Surrogate-model predictions for known or invented materials (not simulated directly):

We ran ML-r²SCAN+rVV10 on C₁₂H₁₄Cl₂N₂O₂ in C2/c, monoclinic and found that its electron effective mass is 4.7 electron masses.
We ran ML-r²SCAN+U on Ca₄V₃O₇ in Immm, orthorhombic and found that its electron effective mass is 1.05 electron masses.